# Neural-network predictions (not calculations)

formula  functional  remark  work of separation [J/m2]
Zn(0001) on HfO2(110) (polar orthorhombic hafnia structure)  ML-r2SCAN+rVV10  this method failed a lab check  0.99
CuAu(101)/β-gallia-type Al$_2$O$_3$(100) interface  ML-r2SCAN+rVV10  this method failed a lab check  0.57